# Properties predicted by machine learning for known or invented materials (not first-principles results)

When Ba6ScCr4IrO15 (Pc) is calculated with ML-HSE, the estimated bandgap energy is 2.16 eV.

When VO2Br2 (C2/m) is calculated with ML-HSE, the estimated bandgap energy is 1.13 eV.

We ran ML-HSE on Ba2SrAl2Se6 (C2/m) and found that its estimated bandgap energy is 2.91 eV.

We ran ML-HSE on Pd2OF2 (C2/m) and found that its estimated bandgap energy is 1.81 eV.

We ran ML-HSE on GdCrTeO6 (P-31c) and found that its estimated bandgap energy is 4.50 eV.

We ran ML-HSE on Ba6CrAs2S11 (C2) and found that its estimated bandgap energy is 1.80 eV.

We ran ML-HSE on CaSrYNbO6 (P1) and found that its estimated bandgap energy is 5.05 eV.

When ordered Mg2Sn0.5Si0.5 (P4/mmm) is calculated with ML-HSE, the estimated bandgap energy is 0.30 eV.

When As2TeO8 (C2/m) is calculated with ML-HSE, the estimated bandgap energy is 2.65 eV.

We ran ML-G0W0 with spin-orbit coupling on Mg2Cd2Te3S (C2) and found that its estimated bandgap energy is 2.65 eV.

We ran ML-HSE06+D3 on InAl3P4S16 (P-4) and found that its estimated bandgap energy is 3.54 eV.

We ran ML-HSE on Ag3MnF7 (P4/mbm) and found that its estimated bandgap energy is 2.35 eV.

When NaY2Mg28Si7S17 (I-4m2) is calculated with ML-HSE, the estimated bandgap energy is 0.00 eV.

When Sr3PdAs2 (Pnma) is calculated with ML-HSE, the estimated bandgap energy is 0.60 eV.

We ran ML-HSE on CaS2O7 (P21/c) and found that its estimated bandgap energy is 7.80 eV.

When LiK3O2 (Ibam) is calculated with an ML model of an optimally tuned hybrid with spin-orbit coupling, the estimated bandgap energy is 4.91 eV.

We ran ML-HSE on Cs2CdH4 (Pnma) and found that its estimated bandgap energy is 4.69 eV.

When Zr(CO3)2 (zirconium(IV) carbonate) (P42/nmc) is calculated with ML-HSE, the estimated bandgap energy is 5.23 eV.

We ran ML-HSE on In2TlPCl6 (R3) and found that its estimated bandgap energy is 3.14 eV.

We ran ML-DD-r²SCANH with spin-orbit coupling on CsAcO2 (R-3m) and found that its estimated bandgap energy is 4.88 eV.

When Zn2O(PO3)2 (Pa-3) is calculated with ML-HSE, the estimated bandgap energy is 5.71 eV.

When Na3Li2ScSi2O8 (Cmce) is calculated with ML-HSE, the estimated bandgap energy is 6.24 eV.

We ran ML-GW (G0W0@r²SCAN) on Rb4CaAs2 (R-3m) and found that its estimated bandgap energy is 1.43 eV.

When ZrGe4O10 (Pnnm) is calculated with ML-HSE, the estimated bandgap energy is 4.29 eV.

We ran ML-HSE on K2AlGeO3N (Pmn21) and found that its estimated bandgap energy is 4.49 eV.

We ran ML-HSE on ordered HfTe0.5S1.5 (C2/m) and found that its estimated bandgap energy is 0.63 eV.

When In3SeCl7 (C2/m) is calculated with ML-HSE, the estimated bandgap energy is 3.45 eV.

We ran ML-HSE on ThTaIN3 (Pmmn) and found that its estimated bandgap energy is 1.93 eV.

We ran ML-HSE on Tl2Ga4HgS8 (C2/m) and found that its estimated bandgap energy is 2.82 eV.

We ran ML-HSE on Na5H7S4O18 (P-1) and found that its estimated bandgap energy is 7.55 eV.

When Ga2SiTe (I-42d) is calculated with ML-DD-RSH-CAM with spin-orbit coupling, the estimated bandgap energy is 1.32 eV.

We ran ML-HSE on KErCdBr6 (P-31c) (remark: 4f levels left out) and found that its estimated bandgap energy is 4.77 eV.